A fitted model's guesses for real and hypothetical materials (not simulated directly):

formula, space group, case, functional, τ_median of heat-conducting phonons [ps]
orthorhombic MnAlSO4, No. 74, calculated at 300 K, ML-r2SCAN+U, 9.6
hexagonal Ba2SeS, No. 194, calculated at 300 K, ML-r2SCAN+rVV10, 14.2
MgAsF5, P21/c, at 300 K, ML-DFT (r2SCAN), 3.91
triclinic Cs2NaAlF6, No. 1, calculated at 300 K, ML-DFT (r2SCAN), 7.4
rhombohedral GePt2S6, No. 146, calculated at 300 K, ML-r2SCAN+rVV10, 39.6
Eu2CaO4, I4/mmm, at 300 K, ML-r2SCAN+U, 9.7
monoclinic HfGeO4, No. 9, calculated at 300 K, ML-DFT (r2SCAN), 13.2
tetragonal TlNdTe4, No. 125, calculated at 300 K, ML-r2SCAN+rVV10, 6.6
K5Fe7O13, F23, at 300 K, ML-r2SCAN+U, 8.7
monoclinic Rb2CuMnBr6, No. 5, calculated at 300 K, ML-r2SCAN+U+rVV10, 2.97
triclinic Pr2Hf2O5Te2, No. 2, calculated at 300 K, ML-r2SCAN+rVV10, 16.7
tetragonal BNO4, No. 109, calculated at 300 K, ML-DFT (r2SCAN), 2.27